These calculated values have been blurred a little, so none is exact.

Note that the approximate r²SCAN solute-vacancy binding energy (positive if they attract) for Ta migration by the vacancy mechanism in Ru (P63/mmc, hcp, on Ru's site, paired with a vacancy of Ru) is 0.12 eV.
The binding energy (positive if they attract) (Zr_Al(+1) + H_i(+1) → Zr_Al–H_i(+2)) for Zr on Al's site next to interstitial H in α-Al2O3 (R-3c), according to approximate HSE, is 0.3 eV.
Checked the approximate r²SCAN+rVV10 with HSE06 band edges valence offset (film less substrate) for tetragonal Ga2Te5 (100) grown on trigonal CaMg2Sb2 (0001) and got -1.3 eV.
Method: approximate HSE; property: binding energy (positive if they attract) (between neutral defects); structure: a hydrogen–aluminum defect pair (H_i–Al_Ti) in rutile TiO2 (remark: sensitive to the host's soft mode); value: 3.0 eV.
The vacancy formation energy obtained with approximate r²SCAN for V_Au-mediated Al_Au diffusion in Au (Fm-3m, no. 225, fcc) is about 0.1 eV.
Next is interfacial As-site P in the AlAs/GaAs(001) heterostructure (1.56×10¹⁴ per cm²), where approximate HSE puts the segregation energy (from the interior of AlAs) at 0.05 eV.
This section concerns V_Ir-mediated Co_Ir diffusion in Ir (Fm-3m, no. 225, fcc), whose solute-vacancy binding energy (positive if they attract) in approximate r²SCAN is -0.13 eV.
For R-3m PdCoO2(01-12) on P-4m2 AlInAs2(100) [zincblende (110)] (remark: this method failed a lab check: work of separation), the approximate r²SCAN+rVV10 work of separation is about 1.61 J/m².
When the CdTe/HgCdTe (31.25% Hg) interface on a (001) CdTe substrate is treated with approximate HSE06 + SOC, the electron barrier from the first layer into the second is about -0.17 eV.
